formula	symmetry	case	method	γ_surf [J m⁻²]
V3NbAl2	I-4m2	(001) surface	ML-r²SCAN	2.25
trigonal La6Rb2S9(0001)	P-31m	-	ML-r²SCAN	0.26
Ta2V4O9	P-3c1	(10-12) surface	ML-r²SCAN	1.57
rhombohedral IrW11Si24(10-11)	R-3m	-	ML-r²SCAN	2.09
cubic Cu3Tb3Sb4(110)	I-43d	-	ML-r²SCAN+rVV10	1.36
tetragonal TaTiFeO6(110)	P4_2nm	-	ML-r²SCAN+U	0.90
tetragonal LaBaGe3(100)	I-42d	-	ML-r²SCAN	0.60
perovskite MoNaO3(211)	-	-	ML-PBEsol	1.28